These notes report only estimates from a machine-learned model of what the named methods would give, not calculations or measurements. Some random noise has been added.

With the ML-estimated r²SCAN functional, the interfacial work of separation for the Sn(100)-on-SnO2(101) interface carrying O impurities at 2.8e14 cm⁻² (remark: not checked against measurements) works out to 1.2 J m⁻².
With the ML-estimated r²SCAN+rVV10 functional, the impurity-modified work of separation for an overlayer of Rh(111) on LiF(110) with B at an areal density of 6.4 nm^-2 at the buried interface (remark: this method failed a lab check: a work of adhesion's change between two substrates) works out to 1.6 J m⁻².
If you need the work of separation after relaxation for Bi(0001) on HfSi2(111) with O impurities at 1.3e15 cm⁻² where the two meet (remark: this method has passed no lab check, and failed one on pairs that react), ML-estimated r²SCAN+rVV10 gives 0.5 J m⁻².
Turning to Cr(110) on Y2O3(110) with O at a coverage of 0.67 ML where the two meet (remark: not checked against measurements), the ML-estimated r²SCAN relaxed work of separation (impurity left on the energetically preferred surface) amounts to 0.6 J m⁻².
The value we adopt for the ML-estimated r²SCAN relaxed separation work of the In(101)/Ta-terminated Ta2N(0001) interface with 3.3 Cl atoms per square nanometre (remark: not checked against measurements) is 1.43 J m⁻².
The entry for Sr-terminated SrMoO3(001) coated with Cu(001), with Si impurities at 1.4e15 cm⁻² at the boundary (remark: not checked against measurements) records the ML-estimated r²SCAN relaxed work of separation as 1.0 J m⁻².
Within ML-estimated r²SCAN+rVV10, the relaxed work of separation for the Ni(001)-on-zinc blende-structured SiC(110) interface carrying N at a dose of 9.3e14 cm^-2 (remark: this method failed its lab check) comes to about 2.36 J m⁻².
Method: ML-estimated r²SCAN; property: work of separation; structure: an interface holding an amount of H equivalent to 0.95 ML between Pd(001) and SnO2(101) (remark: not checked against measurements); value: 1.0 J m⁻².
For an overlayer of Cr(110) on NbN(110) with H at 3.1 atoms per nm² at the buried interface (remark: not checked against measurements), the work of adhesion (energy per area to part the interface into relaxed surfaces, leaving the impurity where the energy is lower) expected from ML-estimated r²SCAN is 3.4 J m⁻².
For Mo(110) on TaN-terminated Ta2N(10-11) with a sheet density of 6.3e14 Cl atoms per cm² trapped beneath the film (remark: this method has passed no lab check, and failed one on pairs that react), the film-substrate work of separation (including relaxation, with the impurity remaining on the surface where it is more stable) at the ML-estimated r²SCAN+rVV10 level of theory is about 0.9 J m⁻².
ML-estimated r²SCAN+rVV10 relaxed adhesion energy (work per area to split the interface, minimized over which surface keeps the impurity) for the Sn(100)/ReB2(11-20) interface after the addition of 7.1 atoms/nm² of C (remark: this method has passed no lab check, and failed one on pairs that react): 1.3 J m⁻².
For the Ag(111)/corundum-structured Al2O3(0001) junction incorporating 5.8 B atoms per square nanometre (remark: not checked against measurements), the ML-estimated r²SCAN impurity-modified work of separation is 1.2 J m⁻².
Modelling W(110) on NbC(110) with F impurities at 1.3e15 cm⁻² between them (remark: this method has passed no lab check, and failed one on pairs that react) with ML-estimated r²SCAN+rVV10, one finds that the work of adhesion (energy per area to part the interface into relaxed surfaces, leaving the impurity where the energy is lower) is about 1.49 J m⁻².
For the interface between Na(110) and N-terminated ε-TaN-structured TaN(11-21) containing H impurities at 1.2e15 cm⁻² (remark: this method has passed no lab check, and failed one on pairs that react), the ML-estimated r²SCAN+rVV10 impurity-modified work of separation is 1.3 J m⁻².
